ML-DFT (PBEsol) predicts that the (130) surface of CaSc2O4 (Pnma) has an ionization potential of 5.31 eV.
ML-r2SCAN with HSE06 band edges gives Vac$_\text{N}$ in BeN$_4$Ti$_2$Zn (P2/m, no. 10) (remark: further charges may be stable) a trap level E$_t$ − E$_v$ (0/−) of 1.43 eV.